intermetallic FePdPt (space group Pbam, No. 55), (081) slab by ML-RPBE → E_ads(S) from RPBE -1.42 eV
CdCs2GeSe4 (space group I-42m, No. 121) by ML-HSE06 → predicted bandgap 2.82 eV
amorphous Hf0.79Ge0.09Ta0.08Si0.04O2.04 by ML-r2SCAN+rVV10 (remark: a learned potential made the glass) → density ρ 8.62 g/cc
interface between BaSi6 and CdS (0001) by ML-r2SCAN → interfacial energy γ -1.52 J/m²
U3Zr5N8 (space group R-3m), (01-18) surface by ML-PBEsol → γ_surf 1.64 J/m²
Co4SnSb2 (cobalt tin antimonide) (space group I4/m, No. 87), (110) slab by ML-r2SCAN → E_vac − EF 4.53 eV
Cu3Fe4V6O24 (copper iron vanadium oxide) (space group P1, No. 1) by ML-r2SCAN+U (remark: without LO-TO splitting) → maximum zone-center phonon frequency (no LO-TO splitting) 965 cm^-1
P213 RhSi(111) on Fm-3m ZrO2(111) by ML-r2SCAN+rVV10 with HSE06 band edges (remark: this method failed a lab check) → n-type Schottky barrier height 1.35 eV
Co4FeO5 (cobalt iron oxide) (space group I4/m, No. 87) by ML-r2SCAN+U → predicted bandgap 2.00 eV
Ra2Ir3O8 (radium iridium oxide) (space group C2/m, No. 12), (100) slab by ML-r2SCAN → VBM depth below vacuum 1.46 eV
amorphous Al0.5Si0.37Y0.13O1.685 by ML-r2SCAN+rVV10 (remark: a learned potential made the glass) → density ρ 3.09 g/cc
Ir(111) on LiTaO3(11−20) (lithium niobate structure) by ML-r2SCAN+rVV10 (remark: this method failed a lab check) → work of separation (WoS) 1.57 J/m²
amorphous As30Ga5S56Te9 by ML-r2SCAN+D3 (remark: a learned potential made the glass) → predicted bandgap without tail states 1.65 eV
amorphous Hf0.9Si0.1O2 on 4H-SiC by ML-r2SCAN with hybrid band edges (remark: a learned potential made the glass; this method failed a lab check) → conduction band discontinuity (Hf0.9Si0.1O2 relative to 4H-SiC) 1.08 eV
Ca (111)/WP2 (111) interface by ML-r2SCAN+rVV10 (remark: this method failed a lab check) → work of interfacial separation 2.59 J/m²
C24H20I2N4O10 (space group P-1) by ML-r2SCAN+rVV10 → mh* 8.7 m₀
AsSF (space group P21/m, No. 11), N_S by ML-r2SCAN+rVV10 with HSE06 band edges (remark: further charges may be stable) → (0/+) level relative to the valence band maximum 0.48 eV
intermetallic ScFe6Zr4 (space group Pmmn, No. 59), V_Zr^{0}, at the Zr-rich extreme by ML-r2SCAN → formation energy 3.13 eV
intermetallic BaPd2Zn2 (space group Fddd, No. 70), (111) slab by ML-r2SCAN+rVV10 → γ_surf 0.90 J/m²
amorphous Zr0.71Hf0.29OxNy (N/(N+O) = 0.08) by ML-r2SCAN with HSE06's shift (remark: a learned potential made the glass; this method failed a lab check) → predicted optical band gap Eg from the Tauc plot 4.15 eV
film of Sc3Ni on a-ZrO2 by ML-r2SCAN (remark: a learned potential made the glass) → work of adhesion Wad for rigid separation 4.62 J/m²
Th4ClS2 (space group R-3m, No. 166), (10-17) slab by an ML model of the study of adsorption in HSE06 (starting from r2SCAN's structures) → H adsorption energy (HSE06) -0.95 eV
Rh3Bi2As (rhodium bismuth arsenide) (space group Pmmn, No. 59) by ML-r2SCAN → ΔHf -0.26 eV atom⁻¹
Hf3CaO6 (hafnium calcium oxide) (space group Cmm2, No. 35), (001) slab by ML-r2SCAN → γ_surf 1.28 J/m²
Ga7AlNb8O32 (gallium aluminum niobium oxide) (space group Cm, No. 8) by ML-r2SCAN (remark: without LO-TO splitting) → maximum zone-center phonon frequency (no LO-TO splitting) 935 cm^-1
Mg2V2SnO6 (magnesium vanadium tin oxide) (space group C2/m, No. 12) by ML-r2SCAN+U → ΔHf -2.42 eV atom⁻¹
Co2Bi2O11Se2 (space group P21/m, No. 11) by ML-r2SCAN+U and HSE06 → ε(0) 15.6
amorphous Hf0.7Al0.12Zr0.11Sr0.07O1.87 by ML-r2SCAN+rVV10 (remark: a learned potential made the glass) → energy of formation ΔEf -3.66 eV atom⁻¹
YCuGe3 (space group P2/m) by ML-r2SCAN → plasma energy 3.20 eV
SiB4O8 (space group Cc, No. 9) by ML-r2SCAN → predicted bandgap 7.71 eV
alpha-ZrBa2F8 by ML-r2SCAN (remark: without LO-TO splitting) → maximum zone-center phonon frequency (no LO-TO splitting) 538 cm^-1
intermetallic La8Zn8Ga2Pt21 (space group Pnma, No. 62) by ML-PBEsol → ΔHf -0.89 eV atom⁻¹